{"formula": "Li2CdSnS4", "sg": "Pmn21", "case": "Sb on Sn's site", "xc": "ML-r²SCAN with HSE06 band edges", "remark": "further charges may be stable", "transition level above valence band (0/-1) [eV]": 2.30}
{"formula": "Cd2CuBAs4", "sg": "#82", "xc": "ML-GW (G0W0@r²SCAN)", "estimated band gap [eV]": 0.45}